Neural-network predictions for materials that may not exist (not calculations)

- In₄Au₂Ca₃ (space group C2/m): ML-DFT (r2SCAN) E 71 GPa